ML-r²SCAN with HSE06's shift predicts that amorphous As29Al23S48 (remark: a learned potential made the glass; this method failed a lab check) has an estimated optical band gap Eg from the Tauc plot of 2.06 eV. ML-r²SCAN with HSE06's shift gives Al0.79Si0.12Hf0.09O0.64N0.64 glass (remark: a learned potential made the glass; this method failed a lab check) an estimated optical band gap Eg from the Tauc plot of 4.30 eV. ML-r²SCAN with HSE06's shift predicts that amorphous Si36Se14Te50 (remark: a learned potential made the glass; this method failed a lab check) has an estimated optical band gap Eg from the Tauc plot of 1.39 eV. ML-r²SCAN with HSE06's shift predicts that SiO2-SrO-P2O5 glass (molar ratio 83.1:14.4:2.6) (remark: a learned potential made the glass; this method failed a lab check) has an estimated optical band gap Eg from the Tauc plot of 6.89 eV. ML-r²SCAN with HSE06's shift predicts that Si0.61Sn0.39O1.11N0.6 glass (remark: a learned potential made the glass; this method failed a lab check) has an estimated optical band gap Eg from the Tauc plot of 3.38 eV. ML-r²SCAN with HSE06's shift gives amorphous Nb69Hf17Al14 oxynitride with 11% N (remark: a learned potential made the glass; this method failed a lab check) an estimated optical band gap Eg from the Tauc plot of 3.74 eV. ML-r²SCAN with HSE06's shift predicts that amorphous Zn67Zr33 oxide (remark: a learned potential made the glass; this method failed a lab check) has an estimated optical band gap Eg from the Tauc plot of 3.79 eV. ML-r²SCAN with HSE06's shift predicts that Ge46Te44Se10 glass (remark: a learned potential made the glass; this method failed a lab check) has an estimated optical band gap Eg from the Tauc plot of 0.41 eV. ML-r²SCAN with HSE06's shift predicts that HfO2-ZrO2-La2O3-Al2O3 glass (molar ratio 50:25:13.1:11.9) (remark: a learned potential made the glass; this method failed a lab check) has an estimated optical band gap Eg from the Tauc plot of 5.45 eV. ML-r²SCAN with HSE06's shift gives B2O3-TiO2-Y2O3 glass (molar ratio 86.8:11.3:1.9) (remark: a learned potential made the glass; this method failed a lab check) an estimated optical band gap Eg from the Tauc plot of 5.24 eV. ML-r²SCAN with HSE06's shift gives B2O3-TiO2-HfO2 glass (molar ratio 28.2:41:30.8) (remark: a learned potential made the glass; this method failed a lab check) an estimated optical band gap Eg from the Tauc plot of 4.34 eV. ML-r²SCAN with HSE06's shift predicts that Al0.95Sr0.05O0.27N0.8 glass (remark: a learned potential made the glass; this method failed a lab check) has an estimated optical band gap Eg from the Tauc plot of 3.85 eV.